Q: What does ML-r²SCAN+D3 give for a-Te0.61Ge0.28Si0.11 (remark: a learned potential made the glass)?
A: The ΔE_f is 0.1 eV per atom.

Q: What does ML-r²SCAN give for amorphous Se56Ti32Al12 oxynitride with 38% N (remark: a learned potential made the glass)?
A: The ΔE_f is -1.6 eV per atom.